| Compound | Space group | Method | Intrinsic resistivity at 300 K [uOhm cm] |
|---|---|---|---|
| Sn3Sb | P4/mmm | ML-DFT (r2SCAN) | 12 |